At the ML-r2SCAN level, Co6AuAs (C2/m, #12) shows an interband ε2 (1 eV) of 41.5.
At the ML-r2SCAN level, Ir4Ag (I4/m, #87) shows an interband ε2 (1 eV) of 85.
According to ML-r2SCAN, BaCa2Pd (Cmcm, #63) has an interband ε2 (1 eV) of 31.1.
At the ML-r2SCAN level, La2AuCu2 (Immm) shows an interband ε2 (1 eV) of 44.4.
At the ML-r2SCAN+rVV10 level, In6SiTe3S2 (C2/m, #12) shows an interband ε2 (1 eV) of 13.2.
According to ML-r2SCAN+rVV10, BaScPdGa (R3m, #160) has an interband ε2 (1 eV) of 29.2.
According to ML-r2SCAN, Ca3Zr6Ga6Cu (R3, #146) has an interband ε2 (1 eV) of 35.2.
According to ML-r2SCAN, LuNi5Sn7 (P-3m1, #164) has an interband ε2 (1 eV) of 31.2.
According to ML-r2SCAN+rVV10, Lu2PSe (I41/amd, #141) has an interband ε2 (1 eV) of 4.27.
According to ML-r2SCAN, Ca2Au9Bi (R-3m) has an interband ε2 (1 eV) of 42.8.
At the ML-r2SCAN level, Pt5TaRe6 (Immm) shows an interband ε2 (1 eV) of 58.
At the ML-r2SCAN level, Ta3B2As (Imm2) shows an interband ε2 (1 eV) of 35.9.
According to ML-r2SCAN, YAg6Ir2Au (P-31m, #162) has an interband ε2 (1 eV) of 36.7.
At the ML-r2SCAN level, ScGa (R-3m) shows an interband ε2 (1 eV) of 31.9.
According to ML-r2SCAN, Y6Pd13Al4 (Im-3m) has an interband ε2 (1 eV) of 38.6.
At the ML-r2SCAN level, BaTiGa4IrPt2 (P4mm) shows an interband ε2 (1 eV) of 33.5.
According to ML-r2SCAN, Rh7In3 (C2/m, #12) has an interband ε2 (1 eV) of 60.
At the ML-r2SCAN level, Ho2Ru3Si (R-3m, #166) shows an interband ε2 (1 eV) of 51.7.
According to ML-r2SCAN, Zr4FeCu3 (P4/mmm, #123) has an interband ε2 (1 eV) of 33.2.
At the ML-r2SCAN level, Mg8ZrAg3Ir (R-3, #148) shows an interband ε2 (1 eV) of 42.0.
According to ML-r2SCAN, Pu4TaNbNiSn2 (P312, #149) has an interband ε2 (1 eV) of 41.8.
According to ML-r2SCAN, La4CaAl (P21/m) has an interband ε2 (1 eV) of 45.1.
At the ML-r2SCAN level, Cu2NiSi (P4/mmm, #123) shows an interband ε2 (1 eV) of 20.4.
At the ML-r2SCAN level, Ag2MgPd3Sn4 (P-4m2, #115) shows an interband ε2 (1 eV) of 32.9.
According to ML-r2SCAN, ZnHPdAu4 (P4/nmm) has an interband ε2 (1 eV) of 25.3.
At the ML-r2SCAN level, Y5ZrRu6 (Immm, #71) shows an interband ε2 (1 eV) of 8.1.
At the ML-r2SCAN level, Pt2ReAu8 (C2/m) shows an interband ε2 (1 eV) of 49.0.
At the ML-r2SCAN level, Y2CuNi4Sn3 (P-4m2, #115) shows an interband ε2 (1 eV) of 25.1.
According to ML-r2SCAN, CaSc2Pt2 (I4/mmm, #139) has an interband ε2 (1 eV) of 24.3.
At the ML-r2SCAN level, HfPTe (Immm, #71) shows an interband ε2 (1 eV) of 14.2.
According to ML-r2SCAN, Ca2Zn15In2 (R-3m, #166) has an interband ε2 (1 eV) of 61.
According to ML-r2SCAN, RuAuGaSi (F-43m, #216) has an interband ε2 (1 eV) of 26.7.